* calcium stannate(110) surface (Imma), from the bulk band edges: ML-HSE IP 7.14 eV
* SrCuF4 (I4/mcm), (001) surface, from the bulk band edges: ML-HSE IP 9.36 eV